Estimates for ideal, clean interfaces

| Crystal | Functional | Remark | Result |
|---|---|---|---|
| Ni3Si(100)/TiSi2(010) [Fddd] | ML-estimated r2SCAN+rVV10 | - | work of interfacial separation 4.32 J/m^2 |
| P6/mmm LaZn5(0001) on F-43m CdTe(111)B | ML-estimated r2SCAN+rVV10 | this method failed a lab check: work of separation | work of interfacial separation 1.09 J/m^2 |
| Ibam SiS2(100) on Pnma LaFeO3(110) | ML-estimated r2SCAN+rVV10 | - | work of interfacial separation 0.78 J/m^2 |
| AgBr(100)/rhombohedral Al2O3(0001) | ML-estimated r2SCAN+rVV10 | - | work of interfacial separation 0.93 J/m^2 |
| Ir(001) on CaF2(110) (fluorite structure) | ML-estimated r2SCAN+rVV10 | this method failed a lab check: a work of adhesion's change between two substrates | work of separation (WoS) 0.65 J/m^2 |
| Ni2Si(100)/NiGe(001) | ML-estimated r2SCAN+rVV10 | - | work of interfacial separation 3.11 J/m^2 |
| Pt3Sn(111) on top of BiOCl(001) | ML-estimated r2SCAN+rVV10 | this method failed a lab check: a work of adhesion's change between two substrates | work of separation (WoS) 0.37 J/m^2 |
| P63/mmc Ti2AlC(0001) on Pmmn TaNi3(100) | ML-estimated r2SCAN+rVV10 | - | work of interfacial separation 4.99 J/m^2 |
| GdNbO4(010)/CaGeN2(110) | ML-estimated r2SCAN+rVV10 | - | work of interfacial separation 1.34 J/m^2 |
| RuO2(101)/AuSn(10-10) | ML-estimated r2SCAN+rVV10 | - | work of interfacial separation 1.38 J/m^2 |
| Fd-3m LiZn(111) on R-3c Ga2O3(0001) | ML-estimated r2SCAN+rVV10 | this method failed a lab check: work of separation | work of interfacial separation 2.11 J/m^2 |
| TaB(010)/AlF3(01-12) | ML-estimated r2SCAN+rVV10 | this method failed a lab check: work of separation | work of interfacial separation 1.17 J/m^2 |